Machine-learning estimates, not calculations

Te at the O position paired with Na at the Sc position in cubic Sc₂O₃ was studied in ML-estimated HSE06 (remark: shallow levels aren't counted), where its transition level ε(2+/4+) measured from the VBM equals 0.64 eV.
The Cd_{Ge}–N_{O} pair in tetragonal germanium dioxide was studied in ML-predicted HSE06 (remark: shallow levels aren't counted), where its transition level ε(1+/2+) measured from the VBM equals 1.13 eV.
Within ML-estimated HSE06, the Fe_{In}–Na_{Zn} pair in IGZO (InGaZnO4) [P2/m] (ordered alloy) (remark: shallow levels aren't counted) is found to have a transition level ε(0/1+) measured from the VBM of 0.34 eV.
The Al_{Hf}–Be_{Zr} pair in ordered Hf0.5Zr0.5O2 [Pc] (ordered alloy) was studied in estimated HSE06 (remark: shallow levels aren't counted), where its transition level ε(3-/1-) measured from the VBM equals 1.77 eV.